Surrogate-model predictions

Compound  Functional  Remark  Ideal work of separation [J/m^2]
I41/amd ScVO4(101) on R-3m RbLaSe2(10-14)  ML-r2SCAN+rVV10  -  0.73
orthorhombic SrSn(111)/fcc Au(111) junction  ML-r2SCAN+rVV10  -  1.77
α-Al(111)/tetragonal GeO2(110) junction  ML-r2SCAN+rVV10  this method failed a lab check: work of separation  1.29
Cmcm ScGe2(010) on I4/mcm W2B(211)  ML-r2SCAN+rVV10  -  3.7
rhombohedral RbLuO2(0001)/orthorhombic BaSiO3(001) junction  ML-r2SCAN+rVV10  -  0.36
cubic LaZn(111)/CsCl-type HoHg(111) junction  ML-r2SCAN+rVV10  -  2.57
tetragonal Zr9S2(101)/orthorhombic CaTi2O4(001) junction  ML-r2SCAN+rVV10  -  2.44
hexagonal NbAu2(10-11)/cubic Ir(100) junction  ML-r2SCAN+rVV10  -  4.87
tetragonal HfH2(101)/cubic LaCd(100) junction  ML-r2SCAN+rVV10  -  1.69
B2 TbMg(100)/cubic HoTl(110) junction  ML-r2SCAN+rVV10  -  2.27
Fm-3m NbC(100) on I41md TaAs(101)  ML-r2SCAN+rVV10  -  1.77
α-W(100)/cubic Rb2Te(111) junction  ML-r2SCAN+rVV10  this method failed a lab check: work of separation  0.76
tetragonal CuAl2(211)/cubic CeO2(111) junction  ML-r2SCAN+rVV10  this method failed a lab check: work of separation  1.74
orthorhombic ZrTe5(010)/hexagonal Zn(10-10) junction  ML-r2SCAN+rVV10  -  0.33
cubic SrHg(110)/cubic YP(100) junction  ML-r2SCAN+rVV10  -  1.06
trigonal SnS2(0001)/hexagonal GaN(0001)B junction  ML-r2SCAN+rVV10  -  0.64